Rough figures, taken from calculations and perturbed at random.

For cubic HfIr3(100) deposited on tetragonal Ni2B(101), the approximate r2SCAN+rVV10 work of separation W_sep is 5.51 J/m2.
The approximate r2SCAN data give the max. ETS over solute jumps for vacancy-assisted diffusion of substitutional nickel on platinum sites in Pt as 0.51 eV.
According to approximate r2SCAN, the ideal work of separation with unrelaxed surfaces for the a-HfO2–Bi3In interface (remark: a learned potential made the glass) equals about 0.07 J/m2.
System: Ga- or In-site Be at the In0.25Ga0.75N-on-GaN(0001) interface (sheet concentration of 2.85×10¹⁴ atoms/cm²); functional: approximate r2SCAN; interfacial segregation energy relative to bulk In0.25Ga0.75N: about 0.1 eV.
Result for the fluorine-cadmium pair (F_i–Cd_Ga) in GaN (remark: Cd_Ga–F_i can rearrange into a lower defect), approximate HSE06 level, (2−/−) defect level above the top of the valence band: about 1.24 eV.
Question: For the Ag(001)–Nb-terminated Nb2AlC(0001) interface, what is the work of separation W_sep in approximate r2SCAN+rVV10? Answer: 3.57 J/m2.
According to approximate r2SCAN, the Gibbs free energy of grain boundary segregation for O dissolved in Ir at 800 K equals about -1.39 eV.
When a LaOCl/TeO2 heterobilayer (remark: this method failed a lab check: barrier for holes) is treated with approximate r2SCAN+rVV10 with HSE06 band edges, the valence band offset of TeO2 with respect to LaOCl is about 1.5 eV.
Density functional theory with approximate r2SCAN puts the (2−/−) defect level above the top of the valence band for N on Te's site next to a vacancy of Zn in ZnTe (F-43m) (remark: N_Te–v_Zn can rearrange into a lower defect) at 0.24 eV.
Method: approximate r2SCAN; property: Arrhenius activation energy for diffusion; structure: vacancy-assisted diffusion of substitutional palladium on silver sites in Ag; value: about 2.02 eV.
The approximate r2SCAN value of the relative energy ΔE (Si site, Si atomic layer 6, main interface site = 0) for the Si0.5Ge0.5/Si(001) heterostructure with an interfacial Ge or Si atom replaced by N (sheet concentration of 1.69×10¹⁴ atoms/cm²) (remark: another sort of site lies lower; the alloy is an ordered stand-in) is about 0.22 eV.
The approximate r2SCAN result for the E_rel (lowest found at r = 4.31 Å, q = +3, zero at the nearest pair) of the vacancy-titanium pair (V_O–Ti_In) in bixbyite In2O3 (Ia-3) is 0.35 eV.
Approximate r2SCAN+rVV10 puts the work of separation without relaxation for single-layer WSi2N4 supported on TiTe2 at 0.1 J/m2.
With exchange and correlation described by approximate r2SCAN, the E_seg,min for Pt in hcp Co at 800 K is -0.31 eV.
For the max. ETS over solute jumps for vacancy-assisted diffusion of substitutional chlorine on oxygen sites in Y3Al5O12 (Ia-3d, garnet, q=+1) (remark: At the highest saddle the closed shell isn't the lowest electronic state), the approximate r2SCAN value is about 2.8 eV.
Using approximate r2SCAN with HSE06 band edges, we find that the electron injection barrier for the 3C-SiC(001)–TiN interface (remark: this method failed its lab check) is about -0.1 eV.
Here the valence band offset of GeH with respect to GeSe for GeSe on GeH (remark: this method failed a lab check: barrier for holes) is given by approximate r2SCAN+rVV10 with HSE06 band edges as about -0.43 eV.
